Surrogate-model predictions for real and hypothetical materials (not calculations)

Task: estimate the ML-r2SCAN result for the (11-20) surface of Zn4GaAl7 (space group P-3m1).
Answer: γ_surf 0.81 J m⁻²

Task: estimate the ML-r2SCAN result for SrTaNbPt2 (space group I-4m2).
Answer: ωp 3.58 eV

Task: estimate the ML-r2SCAN+U result for CaCo₂O₄ (space group I4₁/amd) (remark: without LO-TO splitting).
Answer: maximum zone-center phonon frequency (no LO-TO splitting) 678 1/cm

Task: estimate the ML-HSE06 result for C2H8N10 (space group P21/c).
Answer: predicted band gap 5.44 eV

Q: What does ML-r2SCAN give for Mg₂Pd₃Sc (space group Cmmm)?
A: The ωp is 5.27 eV.

Task: estimate the ML-r2SCAN+rVV10 result for In₄MgSSb₄ (1 2 0) (space group I4̄).
Answer: IP 4.93 eV

Task: estimate the ML-r2SCAN+rVV10 result for SrCl₂(111) grown on Cr₂O₃(0001) (remark: this method failed a lab check).
Answer: work of interfacial separation 0.67 J m⁻²

Q: What does ML-r2SCAN give for Co₅Hf (1 1 0) (space group F4̄3m)?
A: The vacuum work function is 4.32 eV.

Task: estimate the ML-r2SCANh result for V_{O}× in CoO₄Tl₂ (space group Fd3̄m) (O-rich chemical potentials).
Answer: defect formation enthalpy ΔHf 1.79 eV

Task: estimate the ML-r2SCAN+rVV10 with HSE06 band edges result for a TiRu(110) contact to As₂Se₃(010) (remark: this method failed a lab check).
Answer: Schottky barrier to the conduction band 1.21 eV

Task: estimate the ML-r2SCAN+rVV10 result for BaO₃ (1 1 0) (space group P4̄2₁m).
Answer: γ_surf 0.68 J m⁻²

Q: What does ML-r2SCAN+rVV10 with HSE06 band edges give for monolayer BiOBr on WSi2(110) (remark: this method failed a lab check)?
A: The Schottky barrier to the conduction band is -0.56 eV.